* Cu2HgSiTe4(001)/CaZn2P2(10-11) heterojunction: ML-r2SCAN+rVV10 with HSE06 band edges band offset VBM(Cu2HgSiTe4) − VBM(CaZn2P2) -0.35 eV
* Ga8Cu2Hf5(103) surface [No. 139]: ML-PBEsol γ_surf 1.78 J/m^2
* BiCaLi7 [No. 156]: ML-r2SCAN+rVV10 elastic shear modulus 10.4 GPa
* Ti2Ba3S7(103) surface [No. 139]: ML-r2SCAN+rVV10 E_vac − E_VBM 5.22 eV